Estimated by a model fitted to DFT

| compound | case | method | remark | (0/2+) defect level above the top of the valence band [eV] |
|---|---|---|---|---|
| ferroelectric orthorhombic hafnia | interstitial N atom next to P substituting for Hf (N$_{\mathrm{i}}$–P$_{\mathrm{Hf}}$) | ML-estimated DFT-HSE06 | shallow levels aren't counted | 2.43 |